MgNTe₃ (2L) / ML-r2SCAN+rVV10 (remark: this method failed a lab check) / work of adhesion 0.302 J/m^2
InPS₃ (2L) / ML-r2SCAN+rVV10 (remark: this method failed a lab check) / work of adhesion 0.238 J/m^2
Nb₄Ti₂PdSe₁₂ (2L) / ML-r2SCAN+rVV10 (remark: this method failed a lab check) / work of adhesion 0.359 J/m^2
ScAgP₂S₆ (2L) / ML-r2SCAN+rVV10 (remark: this method failed a lab check) / work of adhesion 0.242 J/m^2
Hf₅P₂Te₄ (2L) / ML-r2SCAN+rVV10 (remark: this method failed a lab check) / work of adhesion 0.379 J/m^2
MnTe₂ (2L) / ML-r2SCAN+rVV10 (remark: this method failed a lab check) / work of adhesion 0.384 J/m^2
bilayer CuTe2Br / ML-r2SCAN+rVV10 (remark: this method failed a lab check) / work of adhesion 0.314 J/m^2
MnCl₂ (2L) / ML-r2SCAN+rVV10 (remark: this method failed a lab check) / work of adhesion 0.188 J/m^2
AgVP₂S₆ (2L) / ML-r2SCAN+rVV10 (remark: this method failed a lab check) / work of adhesion 0.250 J/m^2
bilayer Hf5Ge2Te4 / ML-r2SCAN+rVV10 (remark: this method failed a lab check) / work of adhesion 0.382 J/m^2
CrAsS₄ (2L) / ML-r2SCAN+rVV10 (remark: this method failed a lab check) / work of adhesion 0.263 J/m^2
NbPdTe₅ (2L) / ML-r2SCAN+rVV10 (remark: this method failed a lab check) / work of adhesion 0.357 J/m^2